Approximate values from a learned model.

ML-r²SCAN run on CuAu-ordered silver indium sulfide(112) surface finished: specific surface energy = 0.44 J/m2
ML-HSE06 + spin-orbit coupling run on In₀.₃₇₅Al₀.₃₇₅Ga₀.₂₅As₀.₈₁₂₅P₀.₁₈₇₅–In₀.₃₇₅Al₀.₆₂₅As₀.₇₅Sb₀.₂₅ heterointerface, strained to InP (001) (remark: this method failed a lab check) finished: conduction band step from In₀.₃₇₅Al₀.₃₇₅Ga₀.₂₅As₀.₈₁₂₅P₀.₁₈₇₅ to In₀.₃₇₅Al₀.₆₂₅As₀.₇₅Sb₀.₂₅ = 0.27 eV
ML-HSE06 + spin-orbit coupling run on GaAs₁₋ₓSbₓ (x = 0.4375)–InₓGa₁₋ₓAs (x = 0.3125) heterointerface, strained to InP (001) (remark: this method failed a lab check) finished: conduction band step from GaAs₀.₅₆₂₅Sb₀.₄₃₇₅ to In₀.₃₁₂₅Ga₀.₆₈₇₅As = -0.38 eV
ML-r2SCAN+rVV10 run on monolayer ZrS3 on Ni(100) finished: unrelaxed work of separation W_sep = 3.82 J/m2
ML-r2SCAN+U run on Ca₂ZrMoO₆(001) surface [P1̄, no. 2] finished: ionization potential = 3.40 eV
ML-r²SCAN run on SrCu₃₀Hg₅SbPt₉(212) surface [P4/mmm, no. 123] finished: work function Φ = 4.42 eV
ML-r²SCAN run on LiBeVO4 [Cmcm], at 300 K finished: κ_lat without phonon-isotope scattering = 11.9 W/(m·K)
ML-r²SCAN run on Sc6AlGa3Cu4Au5 [R-3m] finished: shear modulus G = 45.4 GPa
ML-r²SCAN run on KCoIrS₃ [P2₁/m, no. 11] finished: estimated VBM–CBM gap = 0.73 eV
ML-r2SCAN+rVV10 run on Y₃Ca₂Sb₃(101̄0) surface [P6₃/mcm, no. 193] finished: work function Φ = 3.61 eV
ML-r2SCAN+rVV10 run on Ca₃TiO₅(001) surface [P4/nmm, no. 129] finished: ionization potential = 4.21 eV
ML-r2SCAN+rVV10 run on Ca₃Cu₂Ge₃O₁₂ [Ia3̄d, no. 230] finished: shear modulus G = 76 GPa
ML-r²SCAN run on HfWCo2 [Fm-3m] finished: estimated VBM–CBM gap = 0.00 eV
ML-r2SCAN+rVV10 run on Zr(0001)–ML WSSe (Se side down) interface finished: unrelaxed work of separation W_sep = 1.70 J/m2
ML-r2SCAN+rVV10 run on La₁₂Co₅Ru [C2/m, no. 12] finished: formation energy from the elements = -0.01 eV atom⁻¹
ML-r2SCAN+rVV10 run on amorphous Ge43Ti37Ga20 oxide (remark: a learned potential made the glass) finished: mass density (ρ) = 4.08 g cm⁻³